Output of a DFT surrogate for known or invented materials (not simulated directly):

Within ML-r2SCAN, Mg7Zr [Amm2, no. 38] is found to have a predicted band gap of 0.00 eV.
Within ML-r2SCAN+rVV10, K2MgAs2 [P4/mbm, no. 127] is found to have a predicted band gap of 0.14 eV.
HfTiRuRh [Cmme, no. 67] was studied in ML-r2SCAN, where its predicted band gap equals 0.00 eV.
Within ML-r2SCAN, Na2In2SiI2Br8 [I4/mmm, no. 139] is found to have a predicted band gap of 1.37 eV.